- FrHfS2F [P21/m]: ML-r2SCAN formation energy from the elements -2.4 eV per atom
- amorphous Ge40Si9Te21Se30: ML-HSE06 (remark: a learned potential made the glass) predicted band gap excluding tail states 1.6 eV
- SrGe/AlGaSb2(110) metal-semiconductor junction: ML-r²SCAN with HSE06 band edges (remark: this method failed a lab check) electron Schottky barrier 0.3 eV
- Nb15Ba8SbO48 [#8]: ML-HSE06 predicted electronic band gap 3.7 eV